Estimates from a network trained on simulations for real and hypothetical materials:

| Formula | Symmetry | Theory | Predicted band-gap energy [eV] |
|---|---|---|---|
| monoclinic La₆Ni₆P₁₆S | #8 | ML-HSE06 | 0.00 |
| tetragonal ordered Ba₀.₂₅Sr₀.₇₅In₂S₄ | #97 | ML-HSE06 | 2.60 |
| monoclinic NbSbO₄ | #15 | ML-HSE06 | 3.20 |
| orthorhombic W₃O₈ | #65 | ML-HSE06 | 0.00 |
| Al5AsN4 | I-4 | ML-HSE06 | 2.62 |
| cubic CaY₂Se₄ | #227 | ML-HSE06 | 2.93 |
| tetragonal ordered HgSn₀.₅Si₀.₅P₂ | #82 | ML-DD-RSH-CAM with spin-orbit coupling | 1.08 |
| cubic Ba₂HfIrO₆ | #225 | ML-HSE06 | 0.07 |
| orthorhombic Ca₂Si₂(CO₂)O₂ | #62 | ML-GW (G0W0 from r2SCAN) | 5.80 |
| monoclinic CuICl | #8 | ML-HSE06 | 1.46 |
| orthorhombic Cs₄Cd₃Sb₂S₂ | #66 | ML-HSE06+D3 | 1.46 |
| trigonal LiSc₁₀Bi₃Te₁₈P₂S₆ | #163 | ML-HSE06 | 0.76 |
| Ca6Pd2Ag | Immm | ML-HSE06 | 0.00 |
| monoclinic ordered Y₂SbTe₀.₅Se₀.₅ | #10 | ML-HSE06 | 0.00 |
| tetragonal AgPdPtF₆ | #102 | ML-HSE06 | 0.82 |
| tetragonal NaSb₃O₈ | #98 | ML-DD-r2SCANH with spin-orbit coupling | 4.63 |